Surrogate-model predictions

| crystal | functional | remark | interfacial work of separation [J/m²] |
|---|---|---|---|
| film of cubic GeTe(110) on SrS2(112) | estimated r²SCAN+rVV10 | - | 0.79 |
| film of PtIn2(110) on Cu(111) | estimated r²SCAN+rVV10 | - | 2.47 |
| film of Co2MnGe(100) on Li(100) | estimated r²SCAN+rVV10 | - | 2.56 |
| film of ZrB12(100) on ZrSi2(001) | estimated r²SCAN+rVV10 | - | 2.82 |
| film of ScB12(100) on zinc-blende BN(100) | estimated r²SCAN+rVV10 | this method failed a lab check: work of separation | 5.94 |
| film of V3S(100) on PrOCl(001) | estimated r²SCAN+rVV10 | this method failed a lab check: work of separation | 0.82 |
| I-4 ZnIn2Se4(100) on P-4m2 AlInP2(100) [zincblende (110)] | estimated r²SCAN+rVV10 | - | 0.73 |
| P-6m2 TaN(10-10) on Fm-3m Rh(110) | estimated r²SCAN+rVV10 | - | 2.8 |
| Pm-3m TiRe(111) on I41md NbAs(103) | estimated r²SCAN+rVV10 | - | 3.6 |
| film of TaB2(0001) on NbGa3(001) | estimated r²SCAN+rVV10 | - | 4.92 |
| film of FeAl6(100) on Ni3Ge(110) | estimated r²SCAN+rVV10 | - | 4.81 |
| film of Y4C5(100) on CaHCl(001) | estimated r²SCAN+rVV10 | this method failed a lab check: work of separation | 0.45 |